Output of a DFT surrogate for known or invented materials (not first-principles results).

formula & theory & remark & result \\
\hline
RbDyS₂(10-14) [R-3m]/manganese dioxide (100) [P4₂/mnm] & ML-r²SCAN+rVV10 with HSE06 band edges & 4f levels left out & VBO (RbDyS₂ − MnO₂) 1.18 eV \\
lithium peroxide (0001) [P6₃/mmc]/copper gallium sulfide (101) [I-42d], fit 2 & ML-r²SCAN+rVV10 with HSE06 band edges & - & VBO (LiO − CuGaS₂) 0.12 eV \\
hafnium disulfide (0001) [P-3m1]/zinc tin phosphide (101) [I-42d], fit 2 & ML-r²SCAN+rVV10 with HSE06 band edges & - & VBO (HfS₂ − ZnSnP₂) -1.13 eV \\
gallium nitride (10-10) [P6₃mc]/lead zirconate (100) [Pbam] & ML-r²SCAN+rVV10 with HSE06 band edges & - & VBO (GaN − PbZrO₃) -0.56 eV \\
gallium nitride (10-10) [P6₃mc]/strontium fluoride (111) [Fm-3m], fit 2 & ML-r²SCAN+rVV10 with HSE06 band edges & - & VBO (GaN − SrF₂) 4.10 eV \\
I4/m Ba2CaWO6(101) on Fd-3m Ge(100) & ML-r²SCAN+rVV10 with HSE06 band edges & - & VBO (Ba₂CaWO₆ − Ge) -3.09 eV \\
I41/amd ZrSiO4(110) on Fddd RuAl2(001) & ML-r²SCAN+rVV10 with HSE06 band edges & - & VBO (ZrSiO₄ − RuAl₂) -5.03 eV \\
barium trisulfide (100) [P-42₁m]/copper indium diselenide (110) [I-42d], fit 2 & ML-r²SCAN+rVV10 with HSE06 band edges & - & VBO (BaS₃ − CuInSe₂) -0.92 eV \\
copper tantalum telluride (110) [P-43m]/Ba₂ZnO₃(010) [C2/c] & ML-r²SCAN+rVV10 with HSE06 band edges & - & VBO (Cu₃TaTe₄ − Ba₂ZnO₃) 0.92 eV \\
barium titanate (11-20) [R3m]/indium arsenide (111)A [F-43m] & ML-r²SCAN+rVV10 with HSE06 band edges & - & VBO (BaTiO₃ − InAs) -3.26 eV \\
aluminum antimonide (100) [F-43m]/BaAgSb(0001) [P6₃/mmc], fit 2 & ML-r²SCAN+rVV10 with HSE06 band edges & - & VBO (AlSb − BaAgSb) -0.84 eV \\
magnesium bismuthate (101) [P4₂/mnm]/Bi₂GeO₅(100) [Cmc2₁] & ML-r²SCAN+rVV10 with HSE06 band edges & - & VBO (Bi₂MgO₆ − Bi₂GeO₅) -0.30 eV \\